Crystal, Space group, Case, Functional, Dissolution energy from the elemental solute [eV]
tantalum metal, #166, dilute solid solution of rhodium, ML-r²SCAN+rVV10, -1.2